Estimates from a network trained on simulations for materials that may not exist (not simulated directly):

When the interface of AlAsP (P content 31.25%) with GaAsP (P content 50%) (substrate: GaAs(001)) is calculated with ML-HSE06 with spin–orbit coupling (remark: this method failed a lab check), the electron barrier from the first layer into the second is 0.32 eV.
We ran ML-HSE06 with spin–orbit coupling on the interface of ZnCdSe (Zn content 18.75%) with Hg0.3125Zn0.6875S0.625Se0.375 (substrate: InP(001)) (remark: this method failed a lab check) and found that its electron barrier from the first layer into the second is 0.01 eV.
When the interface of AlGaN (Al content 12.5%) with InAlN (In content 12.5%) (substrate: AlN(0001)) is calculated with ML-HSE06 with spin–orbit coupling (remark: this method failed a lab check), the electron barrier from the first layer into the second is 0.42 eV.
When the interface of GaAsP (P content 18.75%) with GaAsP (P content 37.5%) (substrate: AlP0.0625Sb0.9375(001)) is calculated with ML-HSE06 with spin–orbit coupling (remark: this method failed a lab check), the electron barrier from the first layer into the second is 0.10 eV.